These calculated values have been blurred a little, so none is exact

At the approximate HSE06 hybrid DFT level, a complex of substitutional Be and substitutional N in diamond (carbon) shows an E_bind (Be_C^0 + N_C^1+ -> (Be_C–N_C)^1+, positive if bound) of 2.48 eV.